At the ML-HSE06 + spin-orbit coupling level, the junction between AlPSb (12.5% Sb) and InGaAs (75% In), (110) orientation, at the in-plane lattice constant of GaAs (remark: this method failed a lab check) shows a conduction band offset of the second layer with respect to the first layer of -0.32 eV.
According to ML-HSE06 + spin-orbit coupling, Ge0.90625Sn0.09375/Zn0.375Cd0.125Mg0.5Se on GaAs(001) (remark: this method failed a lab check) has a conduction band offset of the second layer with respect to the first layer of 0.21 eV.
According to ML-HSE06 + spin-orbit coupling, the junction between AlGaP (68.75% Al) and AlGaP (75% Al), (001) orientation, at the in-plane lattice constant of Al₀.₇₅Ga₀.₂₅P (remark: this method failed a lab check) has a conduction band offset of the second layer with respect to the first layer of -0.04 eV.
At the ML-HSE06 + spin-orbit coupling level, In0.75Al0.25P0.9375Sb0.0625/In0.625Ga0.375P on InP(001) (remark: this method failed a lab check) shows a conduction band offset of the second layer with respect to the first layer of -0.16 eV.
According to ML-HSE06 + spin-orbit coupling, AlP/Al0.75Ga0.25As0.5625P0.4375 on Al0.5Ga0.5P(001) (remark: this method failed a lab check) has a conduction band offset of the second layer with respect to the first layer of 0.20 eV.
According to ML-HSE06 + spin-orbit coupling, In0.4375Ga0.5625As0.375Sb0.625/Zn0.25Mg0.75Se0.75Te0.25 on GaSb(110) (remark: this method failed a lab check) has a conduction band offset of the second layer with respect to the first layer of 0.60 eV.
At the ML-HSE06 + spin-orbit coupling level, the junction between GaAsSb (25% Sb) and GaAs, (001) orientation, at the in-plane lattice constant of InP (remark: this method failed a lab check) shows a conduction band offset of the second layer with respect to the first layer of -0.03 eV.
At the ML-HSE06 + spin-orbit coupling level, MgS/AlAs0.1875P0.625Sb0.1875 on Si0.6875Ge0.3125(001) (remark: this method failed a lab check) shows a conduction band offset of the second layer with respect to the first layer of -0.41 eV.
At the ML-HSE06 + spin-orbit coupling level, In0.8125Al0.1875P/In0.4375Al0.4375Ga0.125As0.8125Sb0.1875 on InP(001) (remark: this method failed a lab check) shows a conduction band offset of the second layer with respect to the first layer of -0.06 eV.
At the ML-HSE06 + spin-orbit coupling level, In0.125Ga0.875As/Al0.375Ga0.625As on In0.8125Al0.1875P(001) (remark: this method failed a lab check) shows a conduction band offset of the second layer with respect to the first layer of 0.45 eV.
According to ML-HSE06 + spin-orbit coupling, the junction between InGaAs (12.5% In) and AlAsP (6.25% P), (110) orientation, at the in-plane lattice constant of Ge (remark: this method failed a lab check) has a conduction band offset of the second layer with respect to the first layer of 0.18 eV.
At the ML-HSE06 + spin-orbit coupling level, the junction between In₀.₂₅Ga₀.₇₅As₀.₅Sb₀.₅ and ZnCdSe (37.5% Zn), (001) orientation, at the in-plane lattice constant of GaSb (remark: this method failed a lab check) shows a conduction band offset of the second layer with respect to the first layer of 0.04 eV.
According to ML-HSE06 + spin-orbit coupling, the junction between In₀.₃₁₂₅Al₀.₅Ga₀.₁₈₇₅N and MgZnO (31.25% Mg), (0001) orientation, at the in-plane lattice constant of GaN (remark: this method failed a lab check) has a conduction band offset of the second layer with respect to the first layer of 0.42 eV.
At the ML-HSE06 + spin-orbit coupling level, the junction between Zn₀.₅₆₂₅Mg₀.₄₃₇₅S₀.₁₂₅Se₀.₈₇₅ and AlGaAs (25% Al), (110) orientation, at the in-plane lattice constant of GaAs (remark: this method failed a lab check) shows a conduction band offset of the second layer with respect to the first layer of 0.04 eV.
At the ML-HSE06 + spin-orbit coupling level, the junction between InGaAs (68.75% In) and InAlAs (93.75% In), (110) orientation, at the in-plane lattice constant of InP₀.₅₆₂₅Sb₀.₄₃₇₅ (remark: this method failed a lab check) shows a conduction band offset of the second layer with respect to the first layer of 0.16 eV.
At the ML-HSE06 + spin-orbit coupling level, the junction between ZnCdSe (43.75% Zn) and Zn₀.₄₃₇₅Cd₀.₅Mg₀.₀₆₂₅Se, (001) orientation, at the in-plane lattice constant of Zn₀.₆₂₅Cd₀.₃₇₅Se (remark: this method failed a lab check) shows a conduction band offset of the second layer with respect to the first layer of 0.07 eV.